Estimated by a model fitted to DFT

bixbyite Sc2O3, substitutional Mg on the Sc sublattice beside a Cl atom occupying an O site by ML-estimated HSE06 -> binding energy of the complex formed via Cl_O(+2) + Mg_Sc(+1) → Cl_O–Mg_Sc(+3) 0.92 eV
Si-I, 1NN complex of interstitial Cl with an extra Na atom between lattice sites by ML-predicted HSE06 -> fixed-charge binding energy for Cl_i(0) + Na_i(+1) → Cl_i–Na_i(+1) 0.31 eV
β-Ga2O3, Se_O-Cu_i pair by surrogate HSE06 -> pair binding energy at total charge -1 0.49 eV
zinc-blende GaP (F-43m), complex of one Hf atom in place of a host Ga atom and a vacancy left by a missing Ga atom at nearest-neighbour separation by ML-HSE06 -> binding energy (positive if they attract) (Hf_Ga(+1) + v_Ga(-2) → Hf_Ga–v_Ga(-1)) 0.97 eV
monoclinic HfO2, interstitial Cu atom next to one P atom in place of a host Hf atom by ML-estimated HSE06 -> complex binding energy with E_F at the host's own trapped hole's level 0.01 eV
rutile SnO2 (P42/mnm), substitutional Sc on the Sn site as a nearest neighbour of substitutional S on the O site by estimated HSE06 -> binding energy associated with S_O(0) + Sc_Sn(-1) → S_O–Sc_Sn(-1) 0.13 eV
wurtzite AlN (No. 186), complex formed by interstitial vanadium and Te on the N site by ML-estimated hybrid DFT (HSE06) -> binding energy of the complex for (Te_N-vanadiumᵢ)•• from Te_N• + vanadiumᵢ• (energy cost of separating the pair) 0 eV
InGaZnO4 (P2/m), Ta replacing a Ga atom next to Zn in place of one Ga atom, an ordered alloy by ML-HSE06 -> fixed-charge binding energy for Ta_Ga(+2) + Zn_Ga(-1) → Ta_Ga–Zn_Ga(+1) 0.89 eV
bromellite (BeO), As on the O sublattice immediately neighbouring Ga at a site normally held by Be by ML-estimated HSE06 -> binding energy (positive if they attract) (Fermi level at the conduction band's bottom) -0.38 eV
wurtzite GaN, Re at a Ga site paired with an extra, interstitial Li atom by surrogate HSE06 -> pair binding energy (Re_Ga(-1) + Li_i(+1) → Re_Ga–Li_i(0)) 0.82 eV
cubic ZnS, Mo on Zn's site next to interstitial Mn by ML-estimated HSE06 -> energy lowering upon pairing, Mo_Zn(+2) + Mn_i(+1) → Mo_Zn–Mn_i(+3) -0.57 eV
cubic GaAs, interstitial C atom with S substituting for As as its nearest neighbour by ML-predicted HSE06 -> neutral binding energy 1.13 eV
4H-SiC, Pt substituting for Si next to a F atom at an interstitial site by ML-predicted HSE06 -> neutral complex dissociation energy 2.02 eV
diamond-cubic Ge (Fd-3m), interstitial H beside a Zn_Ge substitution by ML-predicted HSE06 -> pair binding energy for a Fermi level at the conduction band's bottom 0.5 eV
corundum (Al2O3), Li on Al's site next to Li on Al's site by estimated HSE06 -> binding energy of the complex formed via Li_Al(-2) + Li_Al(-1) → Li_Al–Li_Al(-3) -0.28 eV
zinc-blende CdTe (F-43m), vacancy of Te next to interstitial N by ML-estimated HSE06 -> binding energy associated with v_Te(0) + N_i(-1) → v_Te–N_i(-1) 1.16 eV